Wherever a method is named below, the value is a machine-learned estimate of what it would give, not a calculation or measurement. Some random noise has been added.

ML-HSE06 hybrid DFT E_bind for neutral pair from neutral constituents (energy released on pairing) for the (C_Hf + Taᵢ) complex in monoclinic ordered Hf₀.₅Zr₀.₅O₂ (Pc, an ordered alloy): 4.56 eV.
The film-substrate work of separation (including relaxation, with the impurity remaining on the surface where it is more stable) that ML-r2SCAN meta-GGA assigns to Pb (001) in contact with NiSi (011) across an interface containing an amount of sulfur equivalent to 1/3 ML (remark: not checked against measurements) is about 0.91 J m-2.
We consider Ca on a lattice site adjacent to a B interstitial in diamond (C), for which the ML-HSE06 hybrid DFT binding energy (energy cost of separating the pair) for neutral pair from neutral constituents is 6.5 eV.
Based on ML-r2SCAN meta-GGA, the segregation energy (energy change on moving the dopant from inside the semiconductor to its most stable interface site) for the Nb_i defect at an interface site in the PtSi/SiGe (110) stack (remark: an idealized interface) is estimated at about -2.0 eV.
Density functional theory with ML-HSE06 hybrid DFT puts the sequential binding energy (energy with which the preformed neutral cluster holds one further neutral interstitial) for the N_i defect trapped by the P4V complex in diamond-cubic Ge at 1.78 eV.
As for the In_Si substitutional defect at the plane of contact between La (fcc) and Si (100) (remark: an idealized interface), the interface segregation energy (lowest-energy interface site minus semiconductor bulk site) with ML-r2SCAN meta-GGA comes out at -1.7 eV.
The ML-HSE06 hybrid DFT data give the Eb (neutral pair from neutral constituents, positive = bound) for a complex of sodium in an interstitial position and antimony on the oxygen site in α-SnO (P4/nmm) as about 0.9 eV.
The ML-HSE06 hybrid DFT data give the Eb for neutral defects (energy cost of separating the pair) for a Fe–Se defect pair (Fe_Ge–Se_Ge) in Ge as 1.68 eV.
Entry for the platinum-on-W substitution directly beside phosphorus at a site normally held by W in ML WSe<sub>2</sub>: ML-HSE06 hybrid DFT neutral complex binding energy = 1.67 eV.
With the ML-r2SCAN meta-GGA functional, the relaxed adhesion energy (work per area to split the interface, minimized over which surface keeps the impurity) for the Cu (001)/V<sub>2</sub>C (111) boundary decorated with 3.4 atoms/nm² of chlorine (remark: not checked against measurements) works out to about 0.98 J m-2.
Note that the ML-HSE06 hybrid DFT binding energy of the complex (positive if bound) for neutral pair from neutral constituents for a pair made of substitutional selenium and chlorine in an interstitial position in diamond cubic Si is 1.6 eV.
For Se on Si's site next to interstitial Au in zinc-blende SiGe (F-43m, an ordered alloy), the binding energy (positive if they attract) (between neutral defects) expected from ML-HSE06 hybrid DFT is 1.4 eV.
With ML-HSE06 hybrid DFT, the overall binding energy for a vacancy with two B and two Te on neighbouring lattice sites in diamond cubic Si (Fd-3m) (remark: all defects neutral) is 7.77 eV.
With ML-r2SCAN meta-GGA, the relaxed separation work for the TiN (001)/TiSi (210) boundary decorated with 0.20 ML of hydrogen (remark: not checked against measurements) is 0.7 J m-2.
